Estimates, from a fitted model

# ML-estimated band gap [eV]; ML-estimated shear modulus G [gigapascals]; ML-estimated Debye characteristic temperature [K]
SrAl2I8: 4.3, 5.2, 110
DyNb2NiClO7: 2.6, 49.4, 390
Li3DyGe2O7: 5.5, 48.0, 470
tetragonal CsK0.1Na0.9S (P4/nmm): 3.2, 11.1, 200
Si0.7Sn0.3Sb: 0.46, 23.2, 220
LaInS3: 1.6, 30.0, 280
BiSbSe2O: 0.69, 24.2, 180
DyP2: 0.8, 55, 360